Machine-learning estimates, not calculations

WB(001) deposited on VB2(10-12) / ML-r2SCAN+rVV10 / work of separation (WoS): 5.08 J/m2
P4/nmm BaZrN2(001) on Cmc21 BaZnF4(010) / ML-r2SCAN+rVV10 / work of separation (WoS): 0.72 J/m2
Li(100) deposited on Ta4AlC3(0001) / ML-r2SCAN+rVV10 / work of separation (WoS): 2.1 J/m2
Pm-3m FeCo(110) on Pnma LaLuO3(100) / ML-r2SCAN+rVV10 (remark: this method failed a lab check: work of separation) / work of separation (WoS): 1.72 J/m2
Ir2P(111) deposited on LaNbO4(110) / ML-r2SCAN+rVV10 (remark: this method failed a lab check: work of separation) / work of separation (WoS): 1.05 J/m2
NdMg2(111) deposited on ThN(111) / ML-r2SCAN+rVV10 / work of separation (WoS): 2.37 J/m2
FeB(210) deposited on bcc W(110) / ML-r2SCAN+rVV10 / work of separation (WoS): 4.68 J/m2
FeAs2(001) deposited on InN(10-10) / ML-r2SCAN+rVV10 / work of separation (WoS): 1.89 J/m2
Fd-3m ZrW2(111) on P4/mmm TaRu(110) / ML-r2SCAN+rVV10 / work of separation (WoS): 5.77 J/m2
Os(10-10) deposited on MoB2(01-12) / ML-r2SCAN+rVV10 / work of separation (WoS): 4.42 J/m2
P-6m2 WC(10-11) on R-3m Ba3P2O8(0001) / ML-r2SCAN+rVV10 (remark: this method failed a lab check: work of separation) / work of separation (WoS): 0.76 J/m2
Pnma Fe3C(110) on P-3m1 BaMg2P2(10-11) / ML-r2SCAN+rVV10 (remark: this method failed a lab check: work of separation) / work of separation (WoS): 1.41 J/m2
C2221 Y3TaO7(110) on Pnma GaO2H(100) / ML-r2SCAN+rVV10 / work of separation (WoS): 1.21 J/m2
C(001) (diamond type) covered by Pd(001) / ML-r2SCAN+rVV10 (remark: this method failed its lab check) / interfacial cleavage energy: 3.33 J/m2
hexagonal BN(0001) deposited on Mg2NF(001) / ML-r2SCAN+rVV10 / work of separation (WoS): 0.41 J/m2
Pm-3m NbIr3(111) on P-31m PbSb2O6(11-20) / ML-r2SCAN+rVV10 (remark: this method failed a lab check: work of separation) / work of separation (WoS): 2.59 J/m2
Zr5Te4(110) deposited on NaInS2(10-14) / ML-r2SCAN+rVV10 (remark: this method failed a lab check: work of separation) / work of separation (WoS): 0.96 J/m2
ScSe(100) deposited on ZnO(11-20) / ML-r2SCAN+rVV10 (remark: this method failed a lab check: work of separation) / work of separation (WoS): 1.89 J/m2
V2GaC(0001) deposited on SnWO4(010) / ML-r2SCAN+rVV10 (remark: this method failed a lab check: work of separation) / work of separation (WoS): 1.38 J/m2
PtAs2(100) deposited on LiRhO2(10-14) / ML-r2SCAN+rVV10 / work of separation (WoS): 1.77 J/m2
Ru5Si3(100) deposited on Al(110) / ML-r2SCAN+rVV10 / work of separation (WoS): 4.08 J/m2
Rb2S(111) deposited on NdGaO3(110) / ML-r2SCAN+rVV10 / work of separation (WoS): 0.91 J/m2
Nb2Se(001) deposited on HfRu(100) / ML-r2SCAN+rVV10 / work of separation (WoS): 2.9 J/m2
AlB2-type YSi2(10-11) deposited on KBrO3(11-20) / ML-r2SCAN+rVV10 (remark: this method failed a lab check: work of separation) / work of separation (WoS): 2.34 J/m2